CoBiAs (P21/c), neutral Bi vacancy, Bi-rich
functional: ML-r2SCAN meta-GGA
defect formation energy: 2.0 eV